Machine-learning estimates, not calculations

When cubic ThN(100) deposited on hexagonal Zr5Al3C(10-10) is calculated with surrogate r²SCAN+rVV10, the W_sep is 2.02 J/m².
We ran surrogate r²SCAN+rVV10 on C2/c Pd5B2(100) on P2/c ScTaO4(110) (remark: this method failed a lab check: work of separation) and found that its W_sep is 1.14 J/m².
We ran surrogate r²SCAN+rVV10 on fcc Au(111) deposited on tetragonal Ir3Si(101) and found that its W_sep is 2.95 J/m².
We ran surrogate r²SCAN+rVV10 on B2 YAg(100) deposited on TiSi2(001) [Cmcm] and found that its W_sep is 2.78 J/m².